ML estimates for known or invented materials (not first-principles results):

Crystal, Symmetry, Method, Remark, Result
In0.4375Ga0.5625As0.125P0.875/In0.3125Ga0.6875P on GaAs0.375P0.625(001), -, ML-HSE06 + spin-orbit coupling, this method failed a lab check, electron barrier from In0.4375Ga0.5625As0.125P0.875 into In0.3125Ga0.6875P 0.1 eV
orthorhombic GaNi3Y4, Pmm2, ML-r2SCAN, -, modulus of rigidity (G) 23 GPa